ML estimates for materials that may not exist (not calculations).

According to ML-r²SCAN, Hf<sub>7</sub>ZrO<sub>16</sub> in I-4m2 has an electron effective mass of 1.47 m_0.
According to ML-r²SCAN, Tl2Ca2Te3 in R-3m has an electron effective mass of 0.54 m_0.
According to ML-r²SCAN, BPuO3 in Pm-3m has an electron effective mass of 4.5 m_0.
At the ML-r²SCAN+U+rVV10 level, CaMn(HPtO4)2·2H2O in P-1 shows an electron effective mass of 2.9 m_0.
At the ML-r²SCAN+rVV10 level, PtH<sub>3</sub>LaO<sub>7</sub>S in P2<sub>1</sub>/c shows an electron effective mass of 5.0 m_0.
At the ML-r²SCAN+U level, Li<sub>2</sub>CAlO<sub>4</sub> in P2/m shows an electron effective mass of 2.35 m_0.
According to ML-r²SCAN, Li<sub>2</sub>Mg<sub>5</sub>Al<sub>4</sub>P<sub>8</sub> in P-42m has an electron effective mass of 0.41 m_0.
According to ML-r²SCAN, Ca2SnPbF12 in Fm-3m has an electron effective mass of 0.95 m_0.
According to ML-r²SCAN+rVV10, LiThTlGe<sub>2</sub>Se<sub>6</sub> in P1 has an electron effective mass of 1.09 m_0.
According to ML-r²SCAN, MgTl<sub>2</sub>NiCl<sub>2</sub>O<sub>12</sub> in Cc has an electron effective mass of 0.65 m_0.
According to ML-r²SCAN+rVV10, CsNaSBr<sub>6</sub> in P312 has an electron effective mass of 2.51 m_0.
According to ML-r²SCAN, CaCuScTeS2 in C2/c has an electron effective mass of 0.80 m_0.